Output of a DFT surrogate for real and hypothetical materials.

We ran ML-r2SCAN+rVV10 on GaSeBr (Pca21, #29) and found that its formation enthalpy is -0.82 eV atom⁻¹.
We ran ML-DFT-r2SCAN on W2Si3O12 (Cccm, #66) and found that its formation enthalpy is -2.63 eV atom⁻¹.
When Ir5Ta2Si (P21/c, #14) is calculated with ML-DFT-r2SCAN, the formation enthalpy is -0.70 eV atom⁻¹.
When Cu2Mg28CaSr (Fmm2, #42) is calculated with ML-DFT-r2SCAN, the formation enthalpy is 0.00 eV atom⁻¹.